Within ML-r²SCAN+rVV10, amorphous Si72Ir28 oxynitride with 45% N (remark: a learned potential made the glass) is found to have a material density of 4.57 g/cc.
amorphous (ZrO2)0.45(SrO)0.38(HfO2)0.17 was studied in ML-r²SCAN+rVV10 (remark: a learned potential made the glass), where its material density equals 5.63 g/cc.
Within ML-r²SCAN+rVV10, amorphous Hf66Mg34 oxide (remark: a learned potential made the glass) is found to have a material density of 7.95 g/cc.
amorphous Ge71Te29 was studied in ML-r2SCAN (remark: a learned potential made the glass), where its material density equals 5.41 g/cc.
amorphous SiO2–B2O3 (98.5 mol% SiO2, 1.5 mol% B2O3) was studied in ML-r²SCAN+rVV10 (remark: a learned potential made the glass), where its material density equals 2.20 g/cc.
amorphous Al0.72Sc0.28O1.13N0.25 was studied in ML-r²SCAN+rVV10 (remark: a learned potential made the glass), where its material density equals 3.30 g/cc.
Within ML-r²SCAN+rVV10, amorphous Ni51Mo49 oxide (remark: a learned potential made the glass) is found to have a material density of 5.25 g/cc.
Within ML-r2SCAN, Mo59Ti8B33 glass (at.%) (remark: a learned potential made the glass) is found to have a material density of 8.38 g/cc.
amorphous (In2O3)0.309(SiO2)0.302(TiO2)0.259(La2O3)0.129 was studied in ML-r²SCAN+rVV10 (remark: a learned potential made the glass), where its material density equals 5.39 g/cc.
Within ML-r2SCAN, Fe80Ta5B15 glass (at.%) (remark: a learned potential made the glass) is found to have a material density of 8.21 g/cc.
amorphous Si40Zn23W21Sn16 oxide was studied in ML-r²SCAN+rVV10 (remark: a learned potential made the glass), where its material density equals 4.50 g/cc.
amorphous (Al2O3)0.46(GeO2)0.54 was studied in ML-r²SCAN+rVV10 (remark: a learned potential made the glass), where its material density equals 3.78 g/cc.
Within ML-r²SCAN+rVV10, amorphous In2O3–SiO2–GeO2 (65.3 mol% In2O3, 23.1 mol% SiO2, 11.6 mol% GeO2) (remark: a learned potential made the glass) is found to have a material density of 6.12 g/cc.
amorphous Ti25In17Se58 (at.%) was studied in ML-r²SCAN+rVV10 (remark: a learned potential made the glass), where its material density equals 4.95 g/cc.
Within ML-r²SCAN+rVV10, amorphous Al2O3–PbO (77 mol% Al2O3, 23 mol% PbO) (remark: a learned potential made the glass) is found to have a material density of 4.07 g/cc.
Within ML-r²SCAN+rVV10, amorphous HfO2–B2O3 (90.7 mol% HfO2, 9.3 mol% B2O3) (remark: a learned potential made the glass) is found to have a material density of 8.56 g/cc.
amorphous ZrO2–Ga2O3 (88.3 mol% ZrO2, 11.7 mol% Ga2O3) was studied in ML-r²SCAN+rVV10 (remark: a learned potential made the glass), where its material density equals 5.45 g/cc.
Within ML-r²SCAN+rVV10, amorphous B57Si23Al20 oxynitride with 50% N (remark: a learned potential made the glass) is found to have a material density of 2.38 g/cc.
amorphous (SiO2)0.491(Al2O3)0.198(SrO)0.311 was studied in ML-r²SCAN+rVV10 (remark: a learned potential made the glass), where its material density equals 3.12 g/cc.
Within ML-r²SCAN+rVV10, amorphous (La2O3)0.379(TiO2)0.4(SrO)0.221 (remark: a learned potential made the glass) is found to have a material density of 5.40 g/cc.
Within ML-r²SCAN+rVV10, amorphous La2O3–Y2O3 (62 mol% La2O3, 38 mol% Y2O3) (remark: a learned potential made the glass) is found to have a material density of 5.80 g/cc.
amorphous (Y2O3)0.7(Ga2O3)0.18(Ta2O5)0.12 was studied in ML-r²SCAN+rVV10 (remark: a learned potential made the glass), where its material density equals 5.67 g/cc.
Within ML-r²SCAN+rVV10, amorphous P75Si25 oxynitride with 32% N (remark: a learned potential made the glass) is found to have a material density of 2.66 g/cc.
Within ML-r²SCAN+rVV10, amorphous (B2O3)0.415(Al2O3)0.211(SiO2)0.374 (remark: a learned potential made the glass) is found to have a material density of 2.15 g/cc.
amorphous Hf86Ti14 oxynitride with 39% N was studied in ML-r²SCAN+rVV10 (remark: a learned potential made the glass), where its material density equals 9.30 g/cc.
amorphous SiO2–WO3–CaO–Li2O (79.8 mol% SiO2, 8.3 mol% WO3, 8.3 mol% CaO, 3.6 mol% Li2O) was studied in ML-r²SCAN+rVV10 (remark: a learned potential made the glass), where its material density equals 2.73 g/cc.
Within ML-r²SCAN+rVV10, amorphous (Al2O3)0.43(Y2O3)0.31(Nb2O5)0.26 (remark: a learned potential made the glass) is found to have a material density of 4.42 g/cc.
amorphous La68Nb16Si16 was studied in ML-r2SCAN (remark: a learned potential made the glass), where its material density equals 6.20 g/cc.
Within ML-r2SCAN, W94Ge6 glass (at.%) (remark: a learned potential made the glass) is found to have a material density of 16.65 g/cc.
Within ML-r²SCAN+rVV10, amorphous Sb40Ge6S54 (remark: a learned potential made the glass) is found to have a material density of 4.14 g/cc.
Within ML-r²SCAN+rVV10, amorphous Si43S19Se38 (remark: a learned potential made the glass) is found to have a material density of 2.82 g/cc.
Within ML-r²SCAN+rVV10, amorphous (BaO)0.55(TeO2)0.35(TiO2)0.1 (remark: a learned potential made the glass) is found to have a material density of 5.20 g/cc.